# ML estimates for real and hypothetical materials (not first-principles results)

| compound | space group | method | result |
|---|---|---|---|
| CsNaPuTe3 | P-4m2 | ML-r2SCAN+rVV10 | energy separation to the next conduction band of the same spin 0.00 eV |
| SrGe6 | P4/nbm | ML-r2SCAN | fraction of incident sunlight absorbed by an opaque specimen 41.9 % |
| CaHfSe3 | Pnma | ML-r2SCAN shifted to the HSE06 gap | energy at which direct absorption first reaches 10 per micrometre 2.41 eV |
| hexagonal Hf(101̄1)/cubic MgS(100) interface | - | ML-r2SCAN+rVV10 | potential step due to the interface dipole 1.48 eV |